* rutile IrO2(110) on a cubic Cs2PtCl6(100) substrate: ML-r2SCAN+rVV10 with HSE06 band edges (remark: this method failed a lab check) Schottky barrier to the conduction band 1.08 eV
* monoclinic Co2Al9(001) on a PbFCl-type BaHBr(001) substrate: ML-r2SCAN+rVV10 with HSE06 band edges (remark: this method failed a lab check) Schottky barrier to the conduction band 1.47 eV
* orthorhombic ZrPtGe(001) on a wurtz-kesterite Ag2ZnSiS4(010) substrate: ML-r2SCAN+rVV10 with HSE06 band edges (remark: this method failed a lab check) Schottky barrier to the conduction band 1.21 eV
* rhombohedral SrSn2As2(0001) on a cubic Rb2Se(111) substrate, coincidence cell 2: ML-r2SCAN+rVV10 with HSE06 band edges (remark: this method failed a lab check) Schottky barrier to the conduction band 1.50 eV
* cubic TiN(100) on a hexagonal CaP(10-10) substrate: ML-r2SCAN+rVV10 with HSE06 band edges (remark: this method failed a lab check) Schottky barrier to the conduction band 0.37 eV
* R-3m PtCoO2(01-12) on Cmm2 V2MoO8(010): ML-r2SCAN+rVV10 with HSE06 band edges (remark: this method failed a lab check) Schottky barrier to the conduction band -0.03 eV
* fcc Au(111) on a trigonal CaZn2As2(10-11) substrate: ML-r2SCAN+rVV10 with HSE06 band edges (remark: this method failed a lab check) Schottky barrier to the conduction band 1.05 eV
* hexagonal TaSi2(10-10) on an orthorhombic GeAsSe(001) substrate: ML-r2SCAN+rVV10 with HSE06 band edges (remark: this method failed a lab check) Schottky barrier to the conduction band 1.11 eV
* cubic TbHg(110) on a rock-salt KF(100) substrate, coincidence cell 2: ML-r2SCAN+rVV10 with HSE06 band edges (remark: this method failed a lab check; 4f levels left out) Schottky barrier to the conduction band 0.70 eV
* cubic TaC(100) on a hexagonal perovskite Ba5Nb4O15(0001) substrate: ML-r2SCAN+rVV10 with HSE06 band edges (remark: this method failed a lab check) Schottky barrier to the conduction band 0.30 eV
* fcc Cu(111) on an orthorhombic AlGaN2(100) [wurtzite (11-20)] substrate: ML-r2SCAN+rVV10 with HSE06 band edges (remark: this method failed a lab check) Schottky barrier to the conduction band 2.08 eV
* CrB-type NiB(010) on a tetragonal CaMoO4(001) substrate: ML-r2SCAN+rVV10 with HSE06 band edges (remark: this method failed a lab check) Schottky barrier to the conduction band 0.75 eV
* Im-3m W(110) on I41/amd LuPO4(110): ML-r2SCAN+rVV10 with HSE06 band edges (remark: this method failed a lab check) Schottky barrier to the conduction band 3.14 eV
* fcc Cu(100) on a rock-salt MgO(100) substrate: ML-r2SCAN+rVV10 with HSE06 band edges (remark: this method failed a lab check) Schottky barrier to the conduction band 3.37 eV
* cubic TiRu(111) on a cubic CsBr(110) substrate: ML-r2SCAN+rVV10 with HSE06 band edges (remark: this method failed a lab check) Schottky barrier to the conduction band 1.61 eV
* tetragonal CuAl2(101) on a rock-salt CdO(100) substrate: ML-r2SCAN+rVV10 with HSE06 band edges (remark: this method failed a lab check) Schottky barrier to the conduction band -1.05 eV